Surrogate-model predictions

- Ibam Ba2ZnAs2(110) on R-3m CdCl2(0001): ML-estimated r2SCAN+rVV10 ideal work of separation 0.29 J/m^2
- Fm3̄m LaTe (100) deposited on Pnnm Pd₂B (010): ML-estimated r2SCAN+rVV10 ideal work of separation 2.17 J/m^2
- TiAl (101) bonded to FeSi-type RhSi (001): ML-estimated r2SCAN+rVV10 (remark: this method has passed no lab check, and failed one on pairs that react) ideal work of separation 3.53 J/m^2
- P6/mmm YCu₅ (101̄0) deposited on I4/mmm Pa (110): ML-estimated r2SCAN+rVV10 ideal work of separation 3.25 J/m^2
- Pnma Ni₃B (010) deposited on Pm3̄m ZrRh₃ (110): ML-estimated r2SCAN+rVV10 ideal work of separation 4.35 J/m^2
- Pm3̄m MgPd (110) deposited on P2₁/c MoO₂ (101̄): ML-estimated r2SCAN+rVV10 ideal work of separation 1.6 J/m^2
- I4/mcm Ta₂Si (112) deposited on P6₃/mcm Ta₅N₆ (0001): ML-estimated r2SCAN+rVV10 ideal work of separation 3.91 J/m^2
- Fd-3m MgAl2O4(100) on Fm-3m MgSe(100): ML-estimated r2SCAN+rVV10 ideal work of separation 1.66 J/m^2
- Pm3̄m AuZn (100) deposited on Pnma TiB (001): ML-estimated r2SCAN+rVV10 ideal work of separation 3.72 J/m^2
- I23 Bi12SiO20(100) on Pnna GeAsSe(001): ML-estimated r2SCAN+rVV10 ideal work of separation 0.39 J/m^2
- P63/mmc Mo2GaC(0001) on P21/c MoO2(10-1): ML-estimated r2SCAN+rVV10 ideal work of separation 3.23 J/m^2
- I4/mmm Bi₂O₂Se (101) deposited on Fm3̄m GeTe (111): ML-estimated r2SCAN+rVV10 ideal work of separation 0.45 J/m^2
- P63/mmc Zr2InN(0001) on Pm-3m TiRe(111): ML-estimated r2SCAN+rVV10 ideal work of separation 4.51 J/m^2
- Be(0001) on YF3(010) (β-YF3 structure): ML-estimated r2SCAN+rVV10 (remark: this method failed a lab check: a work of adhesion's change between two substrates) ideal work of separation 0.31 J/m^2
- F4̄3m NiMnSb (111) deposited on R3m MoS₂ (0001): ML-estimated r2SCAN+rVV10 (remark: this method failed a lab check: work of separation) ideal work of separation 1.12 J/m^2
- Ca (001) bonded to W-terminated tungsten carbide-type WC (0001): ML-estimated r2SCAN+rVV10 (remark: this method has passed no lab check, and failed one on pairs that react) ideal work of separation 2.11 J/m^2